Machine-learning estimates, not calculations

Formula; Functional; Remark; Work of separation [J/m²]
Fd-3m MgAl2O4(110) on Pm-3m BaZrO3(110); ML-estimated r2SCAN+rVV10; -; 2.8
film of hexagonal zirconium(10-10) on rhombohedral ScAlCO(01-12); ML-estimated r2SCAN+rVV10; this method failed a lab check: work of separation; 2.35
Fm-3m LaP(100) on Pm-3m BaSnO3(100); ML-estimated r2SCAN+rVV10; -; 2.57
Pm-3m LiTl(110) on Pnma Mg2SiO4(100); ML-estimated r2SCAN+rVV10; this method failed a lab check: work of separation; 1.23
film of hexagonal Pt2Ge(10-11) on fcc platinum(111); ML-estimated r2SCAN+rVV10; -; 3.25
Fm-3m NbN(100) on F-43m YNiBi(110); ML-estimated r2SCAN+rVV10; this method failed a lab check: work of separation; 1.61
B-terminated scandium diboride (11−21) covered by osmium(0001); ML-estimated r2SCAN+rVV10; this method has passed no lab check, and failed one on pairs that react; 4.94
Pm-3m TiRu(100) on I4/mcm SrS2(001); ML-estimated r2SCAN+rVV10; this method failed a lab check: work of separation; 3.24